Wherever a method is named below, the value is a machine-learned estimate of what it would give, not a calculation or measurement. Some random noise has been added.

Method: estimated HSE06; property: binding energy (positive if they attract) (between neutral defects); structure: a defect pair of sulfur on a lattice site and bromine on a lattice site in diamond-cubic Ge; value: 2.4 eV.
For the Sb3V cluster in diamond-cubic germanium with the Fe_i defect attached, the trap binding energy (last interstitial only, all species neutral, positive if trapped) at the estimated HSE06 level of theory is about 2.8 eV.
Turning to the Si<sub>O</sub>-Fe<sub>Be</sub> associate in bromellite (BeO), the estimated HSE06 complex binding energy (neutral pair from neutral constituents, energy released on pairing) amounts to 6.7 eV.
[estimated r2SCAN+rVV10] The work of separation after relaxation for Cd (0001) bonded to TiO2-terminated BaTiO$_3$ (001) with boron at 10.5 atoms per nm² in between (remark: this method failed a lab check: a work of adhesion's change between two substrates) is 1.4 J m-2.
We consider the Ni_i defect at the interface between WSi$_2$ and SiGe (110) (remark: an idealized interface), for which the estimated r2SCAN segregation energy is -1.38 eV.
[estimated r2SCAN] The interfacial work of separation (both surfaces relaxed, impurity retained by the one that binds it more strongly) for Li$_2$O (111) coated with Rh (111), with an amount of oxygen equivalent to 0.62 ML at the boundary (remark: not checked against measurements) is 0.8 J m-2.
System: fluorine at an interstitial site sitting between the Y$_3$Ge$_5$ film and the Si (111) surface (remark: an idealized interface); functional: estimated r2SCAN; minimum segregation energy (interface minus semiconductor interior, at the most favourable site): about -3.12 eV.
The estimated HSE06 value of the E_b (isolated defects minus complex) for neutral pair from neutral constituents for the N_C–Au_Si center in 3C-silicon carbide is 2.6 eV.
At the estimated r2SCAN level, the relaxed work of separation (impurity left on the energetically preferred surface) for Cu (111)/YF$_3$ (010) with carbon at 9.0 atoms per nm² between film and substrate (remark: not checked against measurements) is 0.13 J m-2.
The value we adopt for the estimated r2SCAN film-substrate work of separation (including relaxation, with the impurity remaining on the surface where it is more stable) of Ta (110) on GaN (10-10) with 12.2 atoms of fluorine per square nanometre between them (remark: not checked against measurements) is 0.0 J m-2.
Here the binding energy (positive if they attract) (between neutral defects) for a substitutional Be impurity at the Ge site neighboring a substitutional Mg impurity at the Si site (Be_Ge–Mg_Si) in zinc-blende Si0.5Ge0.5 (F-43m, #216, alloy in an ordered configuration) is given by estimated HSE06 as 1.35 eV.
